Estimates, from a fitted model

For each compound: ML-estimated fundamental band gap [eV]; ML-estimated volume per atom [Å^3]
NaPrMnO3: 2.8 13.6
ZnAg2S2: 1.7 19.0
Cu0.2Ag1.8HgSnTe4: 0.40 32
In3Na6YO9: 3.9 13.1
ErGa3Te6: 0.72 31
Mn2SmO5: 1.5 11.3
Li0.98Ga0.02MgBi: 0.38 26
Li4KS3: 3.7 18.6
LiNa3O4Sn: 3.9 13.3
BiOCl0.6I0.4: 2.0 21
In0.25Ga0.75As: 1.1 24
Bi5ZnSmO10: 2.7 15.8
Sr3S2O9: 7.6 13.3
CdTbCsS3: 3.2 28
Li0.5Na0.5CuO2: 1.1 10.8
Au0.97B0.03F3: 2.5 14.7